Machine-learning estimates, not calculations

* As2S3(010) on top of orthorhombic BaTiO3(100): ML-r2SCAN+rVV10 W_sep 0.46 J/m²
* Sr3SnO(100) on top of TaO2(100): ML-r2SCAN+rVV10 W_sep 1.62 J/m²